A fitted model's guesses for materials that may not exist (not simulated directly).

Ir(111) coating on Al-terminated V₂AlC(0001) by ML-r2SCAN+rVV10 (remark: this method failed a lab check) -> W_sep 4.9 J/m2
CsPbSb(0001) surface [#156], from the bulk band edges by ML-HSE06 hybrid DFT -> valence band maximum below the vacuum level 1.8 eV
a-Mg₀.₇₂Al₀.₁₆Si₀.₁₂O₁.₂ by ML-r2SCAN with HSE06's shift (remark: a learned potential made the glass; this method failed a lab check) -> predicted Tauc band gap 4.8 eV
TiBeAl9Si3Pd [Cm], (001) surface by ML-RPBE -> RPBE adsorption energy of N -0.8 eV
amorphous SiO2/HfO2 with an oxide layer of 75% P and 25% Sn by ML-r2SCAN meta-GGA (remark: a learned potential made the glass; this method failed a lab check; the HfO2 is largely crystalline) -> threshold-voltage change (ΔV_TH) -0.42 V
Sc₅Si₃ on top of Si(001), with segregated Cl by ML-r2SCAN meta-GGA -> interfacial energy 0.3 J/m2
Mg2Al5C5 [P63/mmc] by ML-r2SCAN meta-GGA -> bulk modulus B_0 149 GPa
In₁₄GeSe₃₆S [#5] by ML-HSE06 hybrid DFT -> predicted electronic band gap 1.8 eV
Pt₅In₂(001) surface [#66] by ML-r2SCAN meta-GGA -> vacuum work function 4.9 eV
Pd₆CuBi(001) surface [#12] by an ML model of the study of adsorption in HSE06+D4 (starting from r2SCAN's structures) -> O adsorption energy (HSE06+D4) 1.6 eV
monolayer WSe₂/Ru(101̄1) interface by ML-r2SCAN+rVV10 with HSE06 band edges (remark: this method failed a lab check) -> Φ_Bn 0.9 eV
Cu₂GeSe₃ [#9], Ge vacancy defect by ML-HSE06 hybrid DFT (remark: further charges may be stable) -> (0/-) charge transition level above the VBM 0.1 eV